About these data: all values are estimated by a machine-learned model of the named method and are neither calculated nor measured. Some random noise has been added.

The ML-estimated HSE06 value of the stepwise interstitial binding energy for the defect in Si (Fd-3m) made by adding the Au_i defect to a dopant-vacancy complex of composition Ge3V (remark: all defects neutral) is 5.18 eV.
Entry for a complex of the O interstitial and an interstitial H atom at nearest-neighbour separation in LaAlO3 (R-3c): ML-estimated HSE06 pair stabilization energy (energy saved by combining two neutral defects into a neutral complex) = 3.03 eV.
Method: ML-estimated HSE06; property: binding energy of the added interstitial; structure: the defect in germanium made by adding an interstitial Ni atom to a vacancy with one Al on neighbouring lattice sites (remark: all defects neutral); value: 2.7 eV.
If you need the dopant segregation energy for the amorphous Sc0.8Y0.2O1.5/Si(001) heterointerface hosting interstitial Au (remark: an idealized interface; a learned potential made the glass), ML-estimated r2SCAN gives -0.9 eV.
